Machine-learning estimates, not calculations

Crystal; Theory; Remark; Work of separation per unit area [J m-2]
LaBi(100)/ThTe(100) interface; surrogate r2SCAN+rVV10; -; 1.6
ThO2(111)/InSe(0001) (P63/mmc) interface; surrogate r2SCAN+rVV10; -; 0.5
hexagonal Co(10-11)/InSbS3(001) interface; surrogate r2SCAN+rVV10; this method failed a lab check: work of separation; 2.2
TbAs(100)/Ta2C(01-11) interface; surrogate r2SCAN+rVV10; -; 2.1
BaAg2(011)/TlAgTe(101) interface; surrogate r2SCAN+rVV10; this method failed a lab check: work of separation; 1.1
Hf(10-11)/TaO2(101) interface; surrogate r2SCAN+rVV10; -; 3
hexagonal MoTe2(0001)/RbLuSe2(11-20) interface; surrogate r2SCAN+rVV10; -; 0.3
Al(111)/TiSi2(111) (Fddd) interface; surrogate r2SCAN+rVV10; -; 1.7
Fm-3m HfC(100) on P-31c Ti6O(10-10); surrogate r2SCAN+rVV10; -; 3
NbC(100)/HfS2(0001) interface; surrogate r2SCAN+rVV10; this method failed a lab check: work of separation; 0.9
Cmcm ZrTe5(010) on P6/mmm AlB2(0001); surrogate r2SCAN+rVV10; -; 0.6
P4/mbm Nb3B2(100) on P63/mmc AuSn(10-10); surrogate r2SCAN+rVV10; -; 2.8
Re(10-11)/LaCu2(0001) interface; surrogate r2SCAN+rVV10; -; 3.9
Pbcn W2C(101) on Fm-3m Ir2P(111); surrogate r2SCAN+rVV10; -; 4.4
TiO2(100) (P42/mnm)/ZnCN2(100) interface; surrogate r2SCAN+rVV10; -; 0.5
Nb3Te(111)/CoSi2(111) interface; surrogate r2SCAN+rVV10; -; 3.8